These calculated values have been blurred a little, so none is exact

Task: estimate the approximate HSE06 result for Sr on Hf's site next to interstitial H in monoclinic HfO2 (P21/c) (remark: the host may rearrange around Sr_Hf–H_i(+2); a lower state of Sr_Hf–H_i(+2) may be missing; the host may rearrange around Sr_Hf(+1)).
Answer: fixed-charge binding energy for Sr_Hf(+1) + H_i(+1) → Sr_Hf–H_i(+2) -0.44 eV